Predictions of a model fitted to DFT for real and hypothetical materials (not simulated directly).

HfZr$_3$Se in Pm$\bar{3}$m; ML-r2SCAN; E-modulus: 126 GPa
Th8Ta4Si3Ni3 in P4/mcc; ML-r2SCAN; imaginary dielectric function ε$_2$ (interband only) at 3 eV: 15.0